{"compound": "Cu2ZnSiTe4(110) [I-42m]/NaTlO2(10-14) [R-3m] interface", "method": "ML-r²SCAN+rVV10 with HSE06 band edges", "Ev(film) - Ev(substrate) [eV]": 1.8}
{"compound": "CaPdF6(01-12) [R-3]/GeSe(100) [Pnma] junction", "method": "ML-r²SCAN+rVV10", "remark": "this method failed a lab check", "work of separation (WoS) [J/m2]": 0.5}